Values estimated by a neural network for possibly hypothetical materials:

## RbScW2O8(010) surface (C2/c, no. 15), from the bulk band edges
ML-r2SCAN results
ionization energy: 6.64 eV